ML-r2SCAN meta-GGA gives the (100) surface of Sr10Al4Si6O [Immm] a surface energy of 0.7 J/m². ML-r2SCAN meta-GGA predicts that Y2GeS4 [Pnma] has a static dielectric constant ε0 of 25. ML-r2SCAN+rVV10 with HSE06 band edges predicts that β-PbF2 (110) deposited on orthorhombic germanium selenide (100) has a valence band offset Ev(PbF2) − Ev(GeSe) of -2.5 eV. ML-r2SCAN+rVV10 predicts that gallium antimonate [Imma] has a predicted electronic band gap of 2.1 eV. ML-r2SCAN+rVV10 with HSE06 band edges predicts that Ia-3 La2O3(110) on P21/c La2Si2O7(011) has a valence band offset Ev(La2O3) − Ev(La2Si2O7) of 0.4 eV. ML-r2SCAN+rVV10 gives the Mn2Ga2S5 homobilayer (remark: this method failed a lab check) a work of adhesion of 0.27 J/m². ML-r2SCAN meta-GGA predicts that Ca2Fe2TaN5 [P21/c] has an electron effective mass m* of 2.4 m₀. ML-r2SCAN meta-GGA predicts that a-Si25.2Ca14.3Y3.9O28.3N28.3 (remark: a learned potential made the glass) has a DC dielectric constant of 11. ML-r2SCAN+rVV10 with HSE06 band edges predicts that Ta(110) on Si-ended La2SiO5(010) (X1 oxyorthosilicate structure) has an electron barrier height of 1.7 eV. ML-r2SCAN meta-GGA gives the (120) surface of KTaB2O6 [Pmn21] an IP of 6.3 eV. ML-r2SCAN+rVV10, without spin-orbit coupling, over all directions gives AgCaInS3 [C2221] an electron effective mass m* of 0.3 m₀. an ML model of a dielectric-dependent hybrid + SOC predicts that β-Al0.25Ga1.75O3/β-Al0.75In0.5Ga0.75O3 on β-In0.25Ga1.75O3(010) (remark: this method failed a lab check) has a valence band offset Ev(β-Al0.25Ga1.75O3) − Ev(β-Al0.75In0.5Ga0.75O3) of 0.0 eV. ML-r2SCAN+rVV10 gives the Na2ZnTe2 (010) surface [Ibam] an IP of 4.7 eV. ML-r2SCAN+rVV10 with HSE06 band edges predicts that fluorite calcium fluoride (110) deposited on trigonal CaMg2As2 (0001) has a valence band offset Ev(CaF2) − Ev(CaMg2As2) of -6.5 eV. ML-r2SCAN meta-GGA gives cobalt-tantalum-aluminum-silicon metallic glass (67 at.% Co, 15 at.% Ta, 14 at.% Al and 4 at.% Si) (remark: a learned potential made the glass; the modulus is about 15% above a fully relaxed glass's) an elastic modulus of 166 GPa. ML-r2SCAN with HSE06 band edges predicts that an Al antisite on the Cd site in CdAl4As4Se [R3m] (in the growth regime where the defect forms most readily) (remark: further charges may be stable) has a formation energy with the Fermi level at midgap of 0.0 eV.